Estimated by a model fitted to DFT

cubic Mo(111)/orthorhombic Cu3Al(100) interface / ML-r2SCAN+rVV10 / ideal work of separation 3.6 J/m²
tetragonal Gd2BiO2(001)/tetragonal Mo2B(001) interface / ML-r2SCAN+rVV10 / ideal work of separation 3.5 J/m²
Fd-3m YNi2(110) on P42/n Ag4SiO4(111) / ML-r2SCAN+rVV10 (remark: this method failed a lab check: work of separation) / ideal work of separation 3.3 J/m²
cubic HfRu(111)/cubic LiGa(111) interface / ML-r2SCAN+rVV10 / ideal work of separation 3.5 J/m²
orthorhombic BaAg2(011)/cubic Pd3Sn(110) interface / ML-r2SCAN+rVV10 / ideal work of separation 2.2 J/m²
cubic ZrB12(110)/cubic NdZn(110) interface / ML-r2SCAN+rVV10 / ideal work of separation 3.4 J/m²
Fd-3m YIr2(100) on Cmcm DyCl3(001) / ML-r2SCAN+rVV10 (remark: this method failed a lab check: work of separation) / ideal work of separation 1.2 J/m²
P6422 TaSi2(10-10) on P21/m HfTe3(001) / ML-r2SCAN+rVV10 / ideal work of separation 1.5 J/m²
orthorhombic ZrSi2(010)/cubic Ag(100) interface / ML-r2SCAN+rVV10 / ideal work of separation 2.3 J/m²
orthorhombic ZnGeN2(010)/rhombohedral ZnSnF6(01-12) interface / ML-r2SCAN+rVV10 / ideal work of separation 1.1 J/m²
hexagonal NbB2(10-11)/cubic Cr3Si(110) interface / ML-r2SCAN+rVV10 / ideal work of separation 4.9 J/m²
hexagonal Zr(10-10)/orthorhombic Y4C5(110) interface / ML-r2SCAN+rVV10 / ideal work of separation 2.7 J/m²
F-43m GaAs(110) on P63/mmc Al5C3N(0001) / ML-r2SCAN+rVV10 / ideal work of separation 0.4 J/m²
cubic LaCd(110)/tetragonal LaOF(100) interface / ML-r2SCAN+rVV10 (remark: this method failed a lab check: work of separation) / ideal work of separation 1.6 J/m²
rhombohedral Bi(0001)/trigonal BeF2(10-10) interface / ML-r2SCAN+rVV10 (remark: this method failed a lab check: work of separation) / ideal work of separation 0.3 J/m²
cubic LaNi2(110)/cubic Nb3Pt(110) interface / ML-r2SCAN+rVV10 / ideal work of separation 4.2 J/m²
cubic Mo(110)/cubic CeO2(111) interface / ML-r2SCAN+rVV10 (remark: this method failed a lab check: work of separation) / ideal work of separation 2.5 J/m²
Fm-3m TbAs(100) on I-43d Y2C3(100) / ML-r2SCAN+rVV10 / ideal work of separation 1.5 J/m²
cubic Ag(100)/tetragonal Pt3Ge(101) interface / ML-r2SCAN+rVV10 / ideal work of separation 2.6 J/m²
Ni2Si(100) (Co2Si type) with a Cu(111) overlayer / ML-r2SCAN+rVV10 (remark: this method has passed no lab check, and failed one on pairs that react) / ideal work of separation 3.1 J/m²
orthorhombic ZrPtGe(100)/monoclinic ZrTe3(10-1) interface / ML-r2SCAN+rVV10 / ideal work of separation 3 J/m²
hexagonal Hf2S(10-10)/tetragonal Bi2O2Se(101) interface / ML-r2SCAN+rVV10 (remark: this method failed a lab check: work of separation) / ideal work of separation 1.7 J/m²
cubic YPt2(111)/hexagonal ThNi2(10-11) interface / ML-r2SCAN+rVV10 / ideal work of separation 3.3 J/m²
rhombohedral Zr3O(0001)/cubic Ni3Ge(111) interface / ML-r2SCAN+rVV10 / ideal work of separation 4.4 J/m²
rhombohedral KErS2(0001)/cubic ThO2(111) interface / ML-r2SCAN+rVV10 / ideal work of separation 0.3 J/m²
cubic Yb(100)/tetragonal Gd2BiO2(103) interface / ML-r2SCAN+rVV10 / ideal work of separation 1.3 J/m²
Cmcm HfGe2(021) on P63/mmc MnBi(10-10) / ML-r2SCAN+rVV10 / ideal work of separation 1.2 J/m²
tetragonal CaHBr(001)/tetragonal Cu2ZnGeTe4(001) interface / ML-r2SCAN+rVV10 / ideal work of separation 0.2 J/m²
R-3c Ni3C(11-23) on P-6m2 WC(10-10) / ML-r2SCAN+rVV10 / ideal work of separation 4.4 J/m²
Pnma Pd3B(010) on I4/mcm CuAl2(110) / ML-r2SCAN+rVV10 / ideal work of separation 3.6 J/m²
Nb2C(01−11) (anti-CdI2 type) with a K(110) overlayer / ML-r2SCAN+rVV10 (remark: this method has passed no lab check, and failed one on pairs that react) / ideal work of separation 0.9 J/m²
Cc Cu2GeSe3(010) on P4/nmm SnO(001) / ML-r2SCAN+rVV10 / ideal work of separation 0.5 J/m²